crystal; space group; case; theory; remark; result
PbCdRu2O7; Imma; -; ML-DFT (r2SCAN); -; imaginary part of the interband dielectric function at 1 eV 12
Bi6MgO8(SeO4)2; C2; -; ML-DFT (r2SCAN); -; predicted volume deformation potential of the minimum direct band gap 1.9 eV
C7H9N3O4; P-1; -; ML-r²SCAN and r²SCAN+rVV10; -; α_e 19 Å³ per formula unit
InAl7N8; Cm; point defect Al_N; ML-r²SCAN with HSE06 band edges; further charges may be stable; (0/+) level's depth below the conduction band minimum 1.4 eV
YAu3Ga2; Imma; -; ML-DFT (r2SCAN); -; Θ_D 208 K
AgBiAsO6; P312; -; ML-DFT (r2SCAN); -; reflectance dip wavelength 539 nm
SrMg2Sb6O12; P-1; -; ML-DD-r²SCANH with spin-orbit coupling; -; DD-r²SCANH direct–fundamental gap difference E_g,dir − E_g 0.08 eV
NaKZrBr6; P-31c; -; ML-r²SCAN+rVV10 shifted to the HSE06 gap; -; ordinary-ray index of refraction at a wavelength of 589 nm 1.9